Estimated by a model fitted to DFT

* monoclinic zirconia, Be_{Zr}–Vac_{Zr} complex: ML-HSE (remark: shallow levels aren't counted) (2-/4-) thermodynamic transition level below the conduction band edge 2.99 eV